Approximate values: calculated results with some random noise added.

The approximate r2SCAN data give the three-dimensional diffusion barrier (upper limit) for boron hopping between interstitial positions in ordered zinc-blende In0.5Ga0.5As (1+ charge state) as 1.53 eV.
For the (0/-2) transition level above the valence band for the Sn_C-Si_C associate in diamond (C) (remark: Si_C–Sn_C(-2) may not be converged), the approximate HSE06 value is about 4.38 eV.
The interfacial segregation energy (Si bulk reference) for a substitutional Sb impurity (Ge or Si site) at the Si0.75Ge0.25-on-Si(110) interface (1.19×10¹⁴ per cm²) (remark: the alloy is an ordered stand-in), according to approximate r2SCAN, is about 0.02 eV.
Entry for the CdMgS (18.75% Cd)/HgMgS (12.5% Hg) heterojunction, (001) orientation, at the in-plane lattice constant of ZnSe: approximate HSE06+SOC CBM of Hg0.125Mg0.875S relative to Cd0.1875Mg0.8125S = about -0.1 eV.
The approximate HSE06 data give the bulk-to-interface segregation energy ΔE_seg (Si0.5Ge0.5 bulk reference) for substitutional Be on Ge or Si sites at the Si0.5Ge0.5/Ge(001) interface (1.55×10¹⁴ per cm²) (remark: the alloy is an ordered stand-in) as about -0.5 eV.
Q: What is the approximate r2SCAN ΔE relative to the closest pair (lowest found, q = +1, d = 4.94 Å) for the Ti_Hf-F_O associate in ferroelectric orthorhombic HfO2? A: about 0.42 eV.
In approximate r2SCAN+rVV10, the interface separation energy associated with triclinic HfZrO4 (001) [baddeleyite (001)] on top of BaTe (100) is about 0.95 J m⁻².
In this work, the activation energy for diffusion for v_Ni-mediated Al_Ni diffusion in Ni at the approximate r2SCAN level is about 2.90 eV.
The VBM of WSeTe relative to GaSe obtained with approximate r2SCAN+rVV10 with HSE06 band edges for a GaSe/WSeTe van der Waals heterostructure (remark: this method failed a lab check: barrier for holes) is 1.8 eV.
The (-1/-2) double acceptor level above the valence band obtained with approximate PBE0 for the v_O-Ti_Hf associate in tetragonal HfSiO4 (I4_1/amd) is 6.0 eV.
The short answer is that the approximate r2SCAN+rVV10 with HSE06 band edges CBM of AlGa3N4 relative to BiTaO4 for Cm AlGa3N4(010) [wurtzite (11-20)] on Pnna BiTaO4(010) is about 1.08 eV.
For the N_O-Mg_Ga associate in β-Ga2O3 (remark: Mg_Ga–N_O(+1) is lower with its parts further apart; Mg_Ga–N_O(+1) has rearranged away from the named sites; the host may rearrange around Mg_Ga–N_O(+1)), the (+3/+1) transition level below the conduction band expected from approximate HSE06 is 2.44 eV.
If approximate HSE06 is used for ruthenium hopping between interstitial positions in hexagonal La2O3 (2+ charge state) (remark: If the spin changes on the way, to 2 unpaired electrons, the barrier in r2SCAN could be as low as 2.71 eV; If the spin changes on the way, to 2 unpaired electrons, the barrier in HSE06 could be as low as 2.69 eV), the resulting migration energy barrier E_m parallel to the (0 0 1) plane is 3.27 eV.
With exchange and correlation described by approximate HSE06, the [0 1 0] migration barrier for magnesium hopping between interstitial positions in ordered crystalline ZnGaInO4 (2+ charge state) is about 1.00 eV.
The approximate r2SCAN ΔE relative to the closest pair (lowest found, q = +2, d = 4.8 Å) for S on As's site next to Si on In's site in CuAu-I ordered InGaAs2 (P-4m2, an ordered alloy) is -0.1 eV.
The value we adopt for the approximate HSE06 E_m (3D) of F migration by the interstitial mechanism in ZnTe (F-43m, zinc-blende, charge -1) is 1.25 eV.
Approximate r2SCAN | the B_N-Al_B associate in hexagonal BN | (+1/0) donor level above the valence band | 1.1 eV
